Surrogate-model predictions

estimated HSE06 hybrid DFT gives the (K_{i} + As_{Ge}) complex in argutite (GeO2) a binding energy (positive if they attract) (Fermi level at mid-gap) of -0.3 eV. surrogate HSE06 hybrid DFT predicts that the (Cl_{i} + P_{C}) complex in cubic C [Fd-3m] has a binding energy (positive if they attract) (P_C(0) + Cl_i(-1) → P_C–Cl_i(-1)) of 1.58 eV. estimated HSE06 hybrid DFT gives Be on Zn's site next to Sn on Zn's site in wurtzite ZnO [P63mc] a binding energy (positive if they attract) (Be_Zn(0) + Sn_Zn(+1) → Be_Zn–Sn_Zn(+1)) of 0.18 eV. ML-predicted HSE06 hybrid DFT gives the (Ta_{Hf} + Nb_{Hf}) complex in monoclinic HfO2 a binding energy (positive if they attract) (between neutral defects) of 0.37 eV. ML-HSE06 hybrid DFT gives Lu on Al's site next to Ti on Al's site in wurtzite AlN [P63mc] a binding energy (positive if they attract) (Lu_Al(0) + Ti_Al(+1) → Lu_Al–Ti_Al(+1)) of 0.09 eV. ML-predicted HSE06 hybrid DFT predicts that the (O_{i} + Be_{Si}) complex in β-Si3N4 [P63/m] has a binding energy (positive if they attract) (Be_Si(-1) + O_i(0) → Be_Si–O_i(-1)) of 1.26 eV. estimated HSE06 hybrid DFT predicts that the (Li_{i} + S_{Si}) complex in Si-I has a binding energy (positive if they attract) (S_Si(+1) + Li_i(+1) → S_Si–Li_i(+2)) of -0.16 eV. estimated HSE06 hybrid DFT predicts that the (Li_{In} + As_{O}) complex in monoclinic Ga1 In1 O4 Zn1 [P2/m] (an ordered alloy) has a binding energy (positive if they attract) (As_O(+1) + Li_In(-2) → As_O–Li_In(-1)) of 1.66 eV. ML-predicted HSE06 hybrid DFT gives the (V_{N} + F_{N}) complex in wurtzite GaN a binding energy (positive if they attract) (F_N(0) + v_N(0) → F_N–v_N(0)) of 0.84 eV. ML-HSE06 hybrid DFT predicts that the (Mn_{i} + Mo_{In}) complex in c-In2O3 has a binding energy (positive if they attract) (Mo_In(+3) + Mn_i(+2) → Mo_In–Mn_i(+5)) of -2.01 eV. ML-estimated HSE06 hybrid DFT predicts that Cu on Ga's site next to Mg on Ga's site in zinc-blende GaP [F-43m] has a binding energy (positive if they attract) (Fermi level at the conduction band's bottom) of -0.64 eV. ML-HSE06 hybrid DFT predicts that the (Cr_{i} + P_{Si}) complex in 4H-SiC has a binding energy (positive if they attract) (P_Si(+1) + Cr_i(-1) → P_Si–Cr_i(0)) of 0.9 eV. ML-predicted HSE06 hybrid DFT gives the (Ga_{Sn} + B_{Sn}) complex in tetragonal rutile SnO2 a binding energy (positive if they attract) (B_Sn(0) + Ga_Sn(-1) → B_Sn–Ga_Sn(-1)) of 0.41 eV. ML-HSE06 hybrid DFT gives Li on Be's site next to interstitial N in wurtzite BeO [P63mc] a binding energy (positive if they attract) (Li_Be(-1) + N_i(0) → Li_Be–N_i(-1)) of 0.38 eV. ML-HSE06 hybrid DFT gives the (H_{i} + F_{i}) complex in β-Ga2O3 [C2/m] a binding energy (positive if they attract) (F_i(-1) + H_i(+1) → F_i–H_i(0)) of 0.97 eV. ML-estimated HSE06 hybrid DFT gives Al on Zr's site next to Li on Zr's site in monoclinic ZrO2 [P21/c] a binding energy (positive if they attract) (Al_Zr(-1) + Li_Zr(-1) → Al_Zr–Li_Zr(-2)) of 0.84 eV.